Surrogate-model predictions

Crystal, Method, Work of separation [J/m²]
rhombohedral LiRhO2 (10-14)/rhombohedral InSe (0001), ML-r²SCAN+rVV10, 0.56
Fm-3m Cu(110) on P63/mmc Nb4AlC3(0001), ML-r²SCAN+rVV10, 3.75
cubic Rb2TeCl6 (100)/antiperovskite Sr3BiN (100), ML-r²SCAN+rVV10, 0.51
cubic LaPd3 (111)/hexagonal Ti2AlC (0001), ML-r²SCAN+rVV10, 3.75